Estimates, from a fitted model

# ML-estimated bandgap [electron volts]; ML-estimated Young's modulus [GPa]; ML-estimated Debye temperature [kelvin]; ML-estimated enthalpy of formation [eV/atom]
Hg1 S4 Tm2 = 1.98, 66, 209, -1.73
H19 Hg7 N4 Rb19 S4 Se19 = 1.80, 22.1, 146, -0.65
Cs2 Hg1 O1 Se1 = 2.65, 22.0, 116, -1.12
PbSe0.02S0.98 = 0.42, 74, 189, -0.50
CH6BI4N3 = 2.78, 13.9, 159, -0.35
Cl9 Cs3 Eu2 [#62] = 3.00, 18.7, 144, -2.42
Nd2 O1 S2 = 2.89, 104, 297, -2.96
Ir0.335Rh0.335Se2 = 0.61, 140, 287, -0.43
CsTb0.1Gd0.9SiS4 [P212121] = 3.74, 36.0, 211, -1.69
LaDyS3 = 2.22, 88, 283, -2.40
BeCuSnSe3 = 1.27, 63, 246, -0.51
Tl4PbTe2.96Se0.04 [#140] = 0.20, 40.7, 122, -0.30
Mg2Ti0.1GaAgTe3.9 = 1.65, 37.9, 183, -0.64
In0.12Ga1.88Se2O7 = 4.56, 58, 309, -1.49
GeC = 2.58, 368, 741, 0.12
Zr0.98La0.02O2 = 5.47, 232, 567, -3.82
Cs3Ho6SbS13 = 2.25, 61, 226, -1.95
Ge10 O3 Si8 = 0.94, 111, 384, -0.35
Gd1 Hg1 Rb1 Se3 = 2.44, 39.9, 156, -1.38
Fe1 S3 Y1 = 0.84, 90, 319, -1.47
K7VSb3.8Bi0.2 = 0.66, 20.2, 163, -0.53
Ba0.99Sr0.01F2 [#225] = 10.54, 65, 282, -4.19
K1 N5 O9 Sr1 = 3.43, 30.7, 269, -0.86
Ba1 Cl1 Cu1 O4 P1 = 2.85, 72, 327, -2.43
Ca1 Se2 Sr1 = 3.85, 77, 287, -2.32
Co0.9Ni0.1PS = 0.30, 255, 590, -0.60
InHg4As0.32Br5.68 = 2.44, 20.8, 112, -0.63
TaNaS2O7 = 4.24, 55, 311, -2.01
Cl1 Cs2 I3 Sn1 = 2.05, 16.1, 111, -1.36
Se0.84Te0.16 = 1.52, 33.0, 159, -0.01
Fe2Se3 = 0.76, 46.9, 214, -0.35
ZnGa2Se3S = 2.75, 70, 272, -0.85